Output of a DFT surrogate for real and hypothetical materials (not first-principles results):

When interstitial Si in Ca2Si (Pnma) is calculated with ML-DD-RSH-CAM (remark: further charges may be stable), the transition level above valence band (0/-1) is 0.50 eV.